Estimates from a network trained on simulations.

compound & space group & functional & vib. free energy (200 K) [meV per atom] \\
\hline
triclinic Cr₃Cd₂O₈ & P1̄, triclinic & ML-r²SCAN+U & 58.1 \\